crystal, symmetry, system, theory, remark, result
Al0.875Ga0.125As0.9375Sb0.0625/InAsP (75% P) heterojunction (substrate: InP(110)), -, -, ML-HSE06 + spin-orbit coupling, this method failed a lab check, hole barrier from the first layer into the second 0.03 eV
1L arsenene/Zn(10-10), -, -, ML-r2SCAN+rVV10, -, unrelaxed work of separation 0.41 J/m²
monazite-type YPO4, -, -, ML-DD-r2SCANH with spin-orbit coupling, -, predicted band gap 9.51 eV
ScAgZnAs2 (01-11) surface, P3m1, -, ML-r2SCAN, -, surface energy 0.52 J/m²
glassy Co76Ge24, -, -, ML-r2SCAN with HSE06's shift, a learned potential made the glass; this method failed a lab check, predicted Tauc gap 2.90 eV
amorphous Ti oxynitride with 5% N, -, -, ML-r2SCAN with HSE06's shift, a learned potential made the glass; this method failed a lab check, predicted Tauc gap 3.70 eV
SiSn2Ge6Sb2Se13, R3m, -, ML-r2SCAN and r2SCAN+rVV10, -, electronic permittivity 15.7
Bi2Ni2S5, P21/m, -, ML-r2SCAN+rVV10, -, plasma frequency 1.31 eV
Au4Fe3Pt4 (100) surface, Immm, -, ML-r2SCAN, -, surface energy 1.43 J/m²
I4/mmm Ba2ZrS4(001) on Aea2 Si2CN4(100), -, -, ML-r2SCAN+rVV10 with HSE06 band edges, -, valence offset (film less substrate) 0.60 eV
Li2VOF4, Cc, -, ML-r2SCAN+U+rVV10, -, mean electron effective mass 10.8 electron masses
LiClO4 (210) surface, Pnma, from the bulk band edges, ML-HSE06, -, ionization potential 9.82 eV